ML-r2SCAN+rVV10 gives Dy1 Ge3 O1 (R-3m, rhombohedral) (temperature: 300) a directionally averaged lattice thermal conductivity κ<sub>l</sub> at room temperature for a monoisotopic composition (Peierls–Boltzmann equation, r2SCAN) of 12.5 W/(m·K).

ML-DFT-r2SCAN gives the sodium yttrium molybdate (112) surface (I-4, tetragonal) an ionisation energy of 7.69 eV.

ML-DFT-r2SCAN predicts that Y9Al10CrSn2 (Aea2) has a shear modulus μ of 52 GPa.

ML-r2SCAN+rVV10 with HSE06 band edges gives the fluorite-structured PbF<sub>2</sub> (110)/CuAu (101) interface an n-type barrier height of 2.61 eV.

ML-DFT-HSE06 gives the V<sub>O</sub><sup>0</sup> defect in matlockite-type dysprosium oxychloride (O-rich conditions) a defect formation energy of 6.61 eV.

ML-r2SCAN+rVV10 gives Ir1 N4 Zr6 (Cmcm, orthorhombic) a shear modulus μ of 122 GPa.

ML-DFT-HSE06 gives MgNb2O4 (R3m) an estimated band gap E<sub>g</sub> of 1.68 eV.

ML-DFT-HSE06 predicts that Ca1 Rb1 S2 Ta1 Te2 (Cm, monoclinic) has an estimated band gap E<sub>g</sub> of 1.80 eV.

ML-DFT-r2SCAN gives As4 Hf3 Sc1 (P3m1, trigonal) an estimated band gap E<sub>g</sub> of 0.00 eV.

ML-r2SCAN+rVV10 gives the (01-18) surface of NiMnTeS (R3m) a surface energy per unit area of 0.51 J/m^2.

ML-DFT-r2SCAN predicts that the V<sub>Au</sub><sup>0</sup> defect in Au2 In1 Mg1 (Pm, monoclinic) (Au-rich conditions) has a defect formation energy of 0.54 eV.

ML-r2SCAN and r2SCAN+rVV10 predicts that Au2SnF8 (P-1) has a static dielectric constant κ of 5.96.